amorphous Se89Si11
functional: an ML model of a learned potential
density: 3.75 g/cm³